These calculated values have been blurred a little, so none is exact

approximate HSE06 hybrid DFT run on SiC in #186, vacancy-assisted diffusion of substitutional S on Si sites, 4H, 1+ charge state, unpaired electrons: 1 finished: migration barrier in the (0 0 1) plane = 6.23 eV